Estimated by a model fitted to DFT

ML-r²SCAN+rVV10 run on PdF4(110)/InGaN2(110) [wurtzite (10-10)] finished: work of separation = 2.22 J/m²
ML-r²SCAN+rVV10 run on Pnma PtGe(101) on P63/mmc Tl(0001) finished: work of separation = 1.51 J/m²
ML-r²SCAN+rVV10 run on P213 PtAl(110) on R-3c Ni3C(01-12) finished: work of separation = 3.73 J/m²
ML-r²SCAN+rVV10 run on MgSc2S4(110)/BaMoO4(101) finished: work of separation = 0.63 J/m²
ML-r²SCAN+rVV10 run on Pt3Sn(111)/Ti-ended Ti2AlC(0001) stack (remark: this method has passed no lab check, and failed one on pairs that react) finished: work of separation = 5.03 J/m²
ML-r²SCAN+rVV10 run on Ta5B6(010)/SrHBr(001) (remark: this method failed a lab check: work of separation) finished: work of separation = 0.36 J/m²
ML-r²SCAN+rVV10 run on Hf2Ge(112)/Nb2AlC(0001) finished: work of separation = 4.4 J/m²
ML-r²SCAN+rVV10 run on TmIn3(111)/TaP(001) finished: work of separation = 3.38 J/m²
ML-r²SCAN+rVV10 run on Ti2GaN(0001)/CoGa3(111) finished: work of separation = 4.05 J/m²
ML-r²SCAN+rVV10 run on Fm-3m PbF2(111) on P-3m1 Ac2O3(0001) finished: work of separation = 1.32 J/m²
ML-r²SCAN+rVV10 run on V3B2(201)/NiAl(110) finished: work of separation = 4.52 J/m²
ML-r²SCAN+rVV10 run on Pd2Si(0001)/LaMg(111) finished: work of separation = 2.89 J/m²